Machine-learning estimates, not calculations

compound & functional & work of separation per unit area [J/m^2] \\
\hline
I4$_{1}$md NbAs(001)/Fm$\bar{3}$m YB$_{12}$(110) stack & estimated r²SCAN+rVV10 & 4.45 \\